Surrogate-model predictions

ML-estimated HSE06 predicts that an extra Co atom between lattice sites and one B atom in place of a host Hf atom on neighbouring sites in baddeleyite-type HfO2 has a binding energy (Fermi level at the conduction band's bottom) of 1.41 eV.